Neural-network predictions (not simulated directly)

compound  space group  case  theory  remark  result
non-crystalline Pb-As (35 at.% As, balance Pb)  -  -  ML-r²SCAN with HSE06's shift  a learned potential made the glass; this method failed a lab check  estimated Tauc gap 0.89 eV
LiBi3O4At2  Amm2  -  ML-DFT-r2SCAN  -  mean lattice thermal conductivity with one isotope of each element at 300 K by the Boltzmann equation in r2SCAN 1.84 W/(m K)
TiO₇Br₂  Imm2  -  ML-DFT-HSE06  -  electronic permittivity 3.67
CoSi₂O₂(011̄8) slab  R3̄m  -  ML-DFT-r2SCAN  -  work function 4.78 eV
K3(TeO4)F  I4/mcm  -  ML-DFT-r2SCAN  -  energy of formation -1.86 eV per atom
Cd₂KIO₆  R3  O interstitial (Oᵢ)  ML-r²SCAN with HSE06 band edges  further charges may be stable  transition level above valence band (+1/0) 1.34 eV
Mg₄KAs₃  P4/mmm  -  ML-DFT-r2SCAN  without LO-TO splitting  top optical phonon 321 cm⁻¹
V₃Ca₄O₇(0001) slab  R3̄  from the bulk band edges  ML-DFT-HSE06  -  ionization potential 3.78 eV
LaScO3/PbZr0.5Hf0.5O3 on KTaO3(001)  -  -  an ML model of a dielectric-dependent hybrid + SOC  this method failed a lab check  electron barrier from the first layer into the second -2.46 eV
Al₃Pt₂Mn₅V₂(0001) slab  P3̄m1  -  ML-DFT-r2SCAN  -  surface energy 1.77 J/m²
Pt(Os) alloy at 700 K  -  -  ML-DFT-r2SCAN  -  free energy of segregation to grain boundaries 0.02 eV
AuGaS2  I-42d  -  ML-r²SCAN and r²SCAN+rVV10  -  electronic permittivity 8.3